formula; space group; case; theory; remark; result
crystalline W3AlC4/HfO2 interface, with 2 interfacial O atoms per nm²; -; -; ML-r2SCAN; a learned potential made the glass; unrelaxed work of separation 3.1 J/m²
tetragonal gallium(III) selenide (Ga2Se3); I4_1/amd; (001)-oriented surface, from the bulk band edges; ML-r2SCAN; -; ionization potential 5.6 eV
amorphous Al0.64H0.23O0.13 (2.196 g/cc); -; -; ML-r2SCAN; a learned potential made the glass; static dielectric constant 13
monoclinic Li3Zn2SbO6; C2/m; C substitutional on Sb (CSb); ML-r2SCAN with HSE06 band edges; further charges may be stable; transition level above valence band (0/-1) 1.6 eV
alpha-calcium fluoride; -; Na substitutional on Ca (NaCa); ML-DD-RSH-CAM; further charges may be stable; transition level above valence band (0/-1) 3.5 eV
orthorhombic La3Cr5In2H5O25; Pmmn; -; ML-HSE06; -; predicted band gap 3.9 eV
LaCu3O6; C2/m; -; ML-r2SCAN; -; formation energy -1.4 eV/atom
triclinic Rb4NaPuUAgBr12; P-1; (111)-oriented surface, from the bulk band edges; ML-r2SCAN+U+rVV10; -; ionization potential 4.8 eV
monoclinic potassium lithium aluminum fluoride K2LiAlF6; P2_1/c; -; ML-r2SCAN; -; static dielectric constant 7
rhombohedral chromium hafnium sulfide CrHf3S8; R-3m; (10-14)-oriented surface; ML-r2SCAN; -; surface energy 0.4 J/m2
hexagonal Ba2Fe15Si4Ni2Ir3; P-6; -; ML-r2SCAN; -; bulk modulus 115 GPa
hexagonal hafnium (Hf); P6_3/mmc; dilute-limit Sn incorporation; ML-r2SCAN; -; heat of solution from its element -0.8 eV
Ba3(PO4)2; R-3m; K on Ba's site, in the growth that favours it most; ML-r2SCAN with HSE06 band edges; further charges may be stable; formation energy with Fermi level in mid gap -1.5 eV
tetragonal silver mercury gallium telluride AgHg2GaTe4; I-42m; -; ML-r2SCAN; -; mean lattice thermal conductivity with one isotope of each element at 300 K by the Boltzmann equation in r2SCAN 0.6 W/(m K)
GaSb/In0.25Al0.75As heterojunction, coherently strained to (110)-oriented GaSb; -; -; ML-HSE06 + SOC; this method failed a lab check; electron barrier from the first layer into the second -0.3 eV
trigonal SrNbSbO6; P-31c; vacancy on the Sb sublattice (VSb); ML-HSE06; further charges may be stable; transition level above valence band (0/-1) 2.4 eV